Predictions of a model fitted to DFT for materials that may not exist.

tin niobium germanide (SnNbGe) (space group No. 62), (112) face; ML-r²SCAN; surface energy: 1.17 J/m²
(001)-oriented intermetallic Sr₆MgZn₅ surface (space group No. 65); ML-r²SCAN; F adsorption energy (r2SCAN): -2.81 eV
amorphous Ba0.8Tb0.2O1.1 on Si; ML-r²SCAN with hybrid band edges (remark: a learned potential made the glass; this method failed a lab check; 4f levels left out); conduction band offset (Ba₀.₈Tb₀.₂O₁.₁ relative to Si): 0.88 eV
Zn₀.₂₅Mg₀.₇₅S₀.₈₁₂₅Se₀.₁₈₇₅/ZnₓCd₁₋ₓS (x = 0.375), pseudomorphic on Ge(001); ML-HSE06 + SOC (remark: this method failed a lab check); conduction band offset (Zn₀.₃₇₅Cd₀.₆₂₅S relative to Zn₀.₂₅Mg₀.₇₅S₀.₈₁₂₅Se₀.₁₈₇₅): -0.91 eV
GdCoH6 (space group R-3m); ML-HSE; predicted Eg: 2.92 eV
cubic BaF₂(111) grown on cubic TiN(100); ML-r²SCAN+rVV10 (remark: this method failed a lab check); W_sep: 0.75 J/m²
Sr₂CuGd₂GaTe₂O₁₂ (space group No. 2); ML-r²SCAN+U; E_f: -2.41 eV per atom
InₓGa₁₋ₓAs (x = 0.5625)/Cd₀.₈₁₂₅Mg₀.₁₈₇₅S₀.₈₁₂₅Te₀.₁₈₇₅, pseudomorphic on In₀.₉₃₇₅Al₀.₀₆₂₅P(001); ML-HSE06 + SOC (remark: this method failed a lab check); conduction band offset (Cd₀.₈₁₂₅Mg₀.₁₈₇₅S₀.₈₁₂₅Te₀.₁₈₇₅ relative to In₀.₅₆₂₅Ga₀.₄₃₇₅As): 0.27 eV
BaSnO₃/LaScO₃, pseudomorphic on AgNbO₃(001); an ML model of a dielectric-dependent hybrid + SOC (remark: this method failed a lab check); conduction band offset (LaScO₃ relative to BaSnO₃): 3.28 eV
ordered ZnTe₀.₇₅S₀.₂₅ (space group No. 26), S-on-Zn antisite defect; ML-r²SCAN+rVV10 with HSE06 band edges (remark: further charges may be stable); ε(1+/0) − Ev: 0.13 eV
ML α-In₂Se₃ (tetrahedral In down) in contact with Ca₂N; ML-r²SCAN+rVV10; energy per unit area to separate the interface into unrelaxed slabs: 3.06 J/m²
bismuth scandium selenide (BiSc₆Se₄) (space group No. 63); ML-r²SCAN+rVV10; E_f: -1.51 eV per atom
amorphous Zr55N18W27; ML-r²SCAN (remark: a learned potential made the glass); volumetric mass density: 9.43 g/cm³
amorphous SiO₂/HfO₂ with a mixed-oxide dipole layer (50% P, 50% W, 10.9×10¹⁴ cations/cm²); ML-r²SCAN (remark: a learned potential made the glass; this method failed a lab check; the HfO2 is largely crystalline); threshold-voltage change (ΔVTH): -0.353 V
MgSnSb2 (space group I-42d), N on Sb's site, in the growth that favours it most; ML-r²SCAN+rVV10 with HSE06 band edges (remark: further charges may be stable); E_form (EF at midgap): 2.31 eV
ordered Ba₀.₅Ca₀.₅VCuO₄ (space group No. 2); ML-r²SCAN+U; bulk modulus B: 68 GPa
LaScO₃/PbTiO₃, pseudomorphic on SrHf₀.₂₅Ti₀.₇₅O₃(001); an ML model of a dielectric-dependent hybrid + SOC (remark: this method failed a lab check); conduction band offset (PbTiO₃ relative to LaScO₃): -2.79 eV
magnesium indium sulfide (MgIn₂S₄) (space group No. 91), (001) face, from the bulk band edges; ML-r²SCAN; ionization potential (IP): 6.36 eV
Cs2Rb3Ag3Hg4Se7 (space group I-4m2); ML-r²SCAN+rVV10; CBM effective mass: 0.29 m_0
zinc aluminum oxide (ZnAl₂O₄) (space group No. 148), (101̄0) face; ML-r²SCAN; surface energy: 1.58 J/m²
SrC3 (space group Pnnm), (201) surface; an ML model of the study of adsorption in HSE06+D4 (starting from r²SCAN's structures); HSE06+D4 adsorption energy of chlorine: -1.88 eV
CuTe/GaN(0001̄) Schottky junction; ML-r²SCAN; interfacial energy γ: 1.47 J/m²
C2/c Bi2Ti4O11(201) on F-43m InP(110); ML-r²SCAN+rVV10 with HSE06 band edges; valence band offset (Bi₂Ti₄O₁₁ relative to InP): -2.04 eV
copper tin sulfide (Cu₈SnS₈) (space group No. 115), neutral S vacancy defect, under sulfur-rich conditions; ML-r²SCAN; defect formation enthalpy ΔHf: 1.17 eV
La8LuSc7O24 (space group P-1), (02-3) surface; ML-r²SCAN; ionization potential (IP): 5.90 eV
calcium indium arsenide (CaIn₂As₂) (space group No. 10), As vacancy defect, at the allowed chemical potentials that minimize its formation energy; ML-r²SCAN with HSE06 band edges (remark: further charges may be stable); E_form (EF at midgap): 1.54 eV
ordered ZnTe₀.₅S₀.₅ (space group No. 156); ML-r²SCAN; average linear thermal expansion coefficient at room temperature: 8.8 10⁻⁶/K
Hf3Rh5Au16 (space group R3); ML-r²SCAN; intraband plasma frequency: 2.99 eV
cesium cobalt oxide (Cs₂CoO₃) (space group No. 63), (010) face; ML-r²SCAN; ionization potential (IP): 2.82 eV
HfTiC (space group P3m1); ML-r²SCAN; intraband plasma frequency: 3.45 eV
CoNi3As2 (space group Ibam); ML-r²SCAN; intraband plasma frequency: 3.48 eV
Hf (space group P63/mmc), dilute Si solute; ML-r²SCAN; E_sol relative to the pure solute element: -0.59 eV